Machine-learning estimates, not calculations

ML-estimated r2SCAN+rVV10 run on P3̄m1 Ge₂As₂Te₅ (0001) with an I4/mmm Pt₂Si (101) overlayer (remark: this method failed a lab check: work of separation) finished: work of separation = 1.3 J m⁻²
ML-estimated r2SCAN+rVV10 run on I4/mmm ZrH₂ (112) with a Fm3̄m Pd (110) overlayer finished: work of separation = 3.8 J m⁻²